Surrogate-model predictions

{"compound": "SiC", "space_group": "F-43m", "system": "interstitial P diffusion, 3C, charge 0", "method": "ML-predicted HSE06", "kinetic barrier to long-range diffusion [eV]": 1.52}
{"compound": "monoclinic HfO2", "system": "copper replacing a hafnium atom paired with a sodium atom occupying a hafnium site", "method": "surrogate HSE06", "fixed-charge binding energy (q = -1) [eV]": 1.33}